Surrogate-model predictions

We ran ML-estimated r2SCAN+rVV10 on YGe(010) deposited on Cu₂O(110) (remark: this method failed a lab check: work of separation) and found that its work of separation is 2.63 J/m².

When Cu(111) deposited on ScB₁₂(100) is calculated with ML-estimated r2SCAN+rVV10, the work of separation is 2.93 J/m².

When a Ce(111)/Ta-ended TaN(101̄2) (tungsten carbide type) stack is calculated with ML-estimated r2SCAN+rVV10 (remark: this method has passed no lab check, and failed one on pairs that react), the work of separation is 3.2 J/m².

We ran ML-estimated r2SCAN+rVV10 on an Y(0001)/CuAl2-type Ni₂B(112) stack (remark: this method has passed no lab check, and failed one on pairs that react) and found that its work of separation is 4.05 J/m².

We ran ML-estimated r2SCAN+rVV10 on Mg(0001) deposited on MoSi₂(101) and found that its work of separation is 2.22 J/m².

When NbAu₂(101̄0) deposited on TaP(103) is calculated with ML-estimated r2SCAN+rVV10, the work of separation is 3.95 J/m².

When ScAlO₃(001) deposited on InP(110) is calculated with ML-estimated r2SCAN+rVV10, the work of separation is 0.71 J/m².

When HfC(100) deposited on Te₂SO₇(010) is calculated with ML-estimated r2SCAN+rVV10 (remark: this method failed a lab check: work of separation), the work of separation is 0.67 J/m².

When Pt₅Se₄(001) deposited on LaBi(100) is calculated with ML-estimated r2SCAN+rVV10, the work of separation is 1.27 J/m².

When LuMg(110) deposited on VTc(110) is calculated with ML-estimated r2SCAN+rVV10, the work of separation is 3.58 J/m².

We ran ML-estimated r2SCAN+rVV10 on BaNb₇O₉(001) deposited on SrZn₂As₂(101̄1) (remark: this method failed a lab check: work of separation) and found that its work of separation is 1.01 J/m².

When LiCoO₂(0001) deposited on CdAs₂(110) is calculated with ML-estimated r2SCAN+rVV10, the work of separation is 1.09 J/m².

We ran ML-estimated r2SCAN+rVV10 on Hf₂Si(101) deposited on Ti₂AlC(0001) and found that its work of separation is 3.83 J/m².

We ran ML-estimated r2SCAN+rVV10 on PdHg(101) deposited on IrGe₄(101̄1) and found that its work of separation is 1.84 J/m².

We ran ML-estimated r2SCAN+rVV10 on V(100) deposited on Ti₅Te₄(110) and found that its work of separation is 2.24 J/m².

When MoP(0001) deposited on FePt(001) is calculated with ML-estimated r2SCAN+rVV10, the work of separation is 5.53 J/m².

When CaGe₂O₅(100) deposited on TlI(010) is calculated with ML-estimated r2SCAN+rVV10, the work of separation is 0.47 J/m².

We ran ML-estimated r2SCAN+rVV10 on a Sr(111)/CuAl2-type Ta₂Si(101) stack (remark: this method has passed no lab check, and failed one on pairs that react) and found that its work of separation is 1.78 J/m².

We ran ML-estimated r2SCAN+rVV10 on MoSi₂(001) deposited on CsHgF₃(110) (remark: this method failed a lab check: work of separation) and found that its work of separation is 2.58 J/m².

We ran ML-estimated r2SCAN+rVV10 on Al(110) deposited on YZn(110) and found that its work of separation is 2.3 J/m².

We ran ML-estimated r2SCAN+rVV10 on Be₂C(111) deposited on AlGaN₂(010) [wurtzite (10-10)] and found that its work of separation is 2.57 J/m².

When hexagonal NbN(101̄2) deposited on BaPd(010) is calculated with ML-estimated r2SCAN+rVV10, the work of separation is 1.99 J/m².

When a TiAl(101)/CoO-ended delafossite-type PtCoO₂(011̄1) stack is calculated with ML-estimated r2SCAN+rVV10 (remark: this method has passed no lab check, and failed one on pairs that react), the work of separation is 3.73 J/m².

We ran ML-estimated r2SCAN+rVV10 on C2/c BiVO4(010) on Fm-3m Cs2PbCl6(100) and found that its work of separation is 0.21 J/m².

When PdCoO₂(011̄5) deposited on NdHg(111) is calculated with ML-estimated r2SCAN+rVV10, the work of separation is 3.41 J/m².

When LaMg(110) deposited on CaGeN₂(001) is calculated with ML-estimated r2SCAN+rVV10 (remark: this method failed a lab check: work of separation), the work of separation is 2.63 J/m².

We ran ML-estimated r2SCAN+rVV10 on Rh(100) deposited on AgAlO₂(101̄0) (remark: this method failed a lab check: work of separation) and found that its work of separation is 1.85 J/m².

When NiS(022̄1) deposited on YPt₃(110) is calculated with ML-estimated r2SCAN+rVV10, the work of separation is 2.65 J/m².

When a CoAl(110)/Si-ended FeSi-type CoSi(111) stack is calculated with ML-estimated r2SCAN+rVV10 (remark: this method has passed no lab check, and failed one on pairs that react), the work of separation is 3.74 J/m².

We ran ML-estimated r2SCAN+rVV10 on PbSe(110) deposited on BAs(110) and found that its work of separation is 0.46 J/m².

We ran ML-estimated r2SCAN+rVV10 on Y₃Ge₄(001) deposited on AlB₂(0001) and found that its work of separation is 2.34 J/m².

When MgPd(100) deposited on Sr₂TiO₄(001) is calculated with ML-estimated r2SCAN+rVV10 (remark: this method failed a lab check: work of separation), the work of separation is 1.01 J/m².